Sc3SbS2 (Immm), (123) surface
functional: ML-DFT (PBEsol)
surface energy: 0.59 J/m²

SiSeS (Cmmm), (131) surface
functional: ML-r2SCAN+rVV10
surface energy: 0.13 J/m²

zirconium copper indium nitride Zr3Cu2InN (Fd-3m), (111) surface
functional: ML-DFT (PBEsol)
surface energy: 1.83 J/m²

Y4TiSb5 (Pmmn), (012) surface
functional: ML-r2SCAN+rVV10
surface energy: 0.95 J/m²

Ti2Co7Hg3Au (Fmmm), (101) surface
functional: ML-r2SCAN meta-GGA
surface energy: 1.26 J/m²

scandium sulfide ScS2 (C2/m), (130) surface
functional: ML-r2SCAN+rVV10
surface energy: 0.58 J/m²

titanium iron molybdenum nitride Ti6Fe3Mo2N11 (C2/m), (110) surface
functional: ML-r2SCAN meta-GGA
surface energy: 1.63 J/m²

niobium cadmium boride Nb3Cd2B4 (R-3m), (0001) surface
functional: ML-r2SCAN meta-GGA
surface energy: 0.77 J/m²

manganese nickel silicide MnNiSi2 (P21), (103) surface
functional: ML-r2SCAN meta-GGA
surface energy: 1.73 J/m²

Mg3PN (P4/mbm), (221) surface
functional: ML-r2SCAN meta-GGA
surface energy: 1.31 J/m²

scandium beryllium nitride Sc4BeN2 (Cmcm), (130) surface
functional: ML-r2SCAN meta-GGA
surface energy: 1.39 J/m²

LaYMg6PdRu (Pnma), (201) surface
functional: ML-r2SCAN meta-GGA
surface energy: 0.96 J/m²

barium lead vanadium oxide BaPb8V6O24 (P-1), (221) surface
functional: ML-r2SCAN meta-GGA
surface energy: 0.41 J/m²

S14H24 (C2/m), (100) surface
functional: ML-r2SCAN+rVV10
surface energy: 0.15 J/m²

Bi7AlGe6O24 (R3), (01-12) surface
functional: ML-r2SCAN meta-GGA
surface energy: 0.77 J/m²

Mg15BePbSi15As24P8 (P1), (10-1) surface
functional: ML-r2SCAN meta-GGA
surface energy: 0.79 J/m²

TeS2 (I-42d), (213) surface
functional: ML-r2SCAN+D4
surface energy: 0.20 J/m²

ZnAl2Se4 (Fd-3m), (111) surface
functional: ML-r2SCAN+rVV10
surface energy: 0.74 J/m²

Mo-Pd-Cu compound MoPd9Cu2 (P4/mmm), (111) surface
functional: ML-r2SCAN meta-GGA
surface energy: 1.75 J/m²

K3Bi3P14Pt9 (P63mc), (10-12) surface
functional: ML-r2SCAN+rVV10
surface energy: 1.04 J/m²

ThNbO2 (R-3m), (10-14) surface
functional: ML-r2SCAN meta-GGA
surface energy: 1.14 J/m²

mercury beryllium telluride HgBe3Te4 (P-43m), (110) surface
functional: ML-r2SCAN meta-GGA
surface energy: 0.31 J/m²

YMg2Ni (Cmcm), (001) surface
functional: ML-r2SCAN meta-GGA
surface energy: 1.09 J/m²

cesium palladium iridium fluoride Cs12PdIr3F28 (Immm), (112) surface
functional: ML-r2SCAN meta-GGA
surface energy: 0.20 J/m²